Machine-learning estimates, not calculations

When Fm-3m TaN(100) on I4/mmm Cs2HgO2(001) is calculated with ML-r2SCAN+rVV10 (remark: this method failed a lab check: work of separation), the work of separation is 0.47 J/m². When R-3 NaBiO3(0001) on Pnma NdBO3(011) is calculated with ML-r2SCAN+rVV10, the work of separation is 1.28 J/m². We ran ML-r2SCAN+rVV10 on a Ti<sub>3</sub>O(10-10) [P-31c]/Nb<sub>5</sub>Se<sub>4</sub>(100) [I4/m] stack and found that its work of separation is 2.06 J/m². We ran ML-r2SCAN+rVV10 on Fd-3m C(100) on F-43m ZnS(110) and found that its work of separation is 2.45 J/m².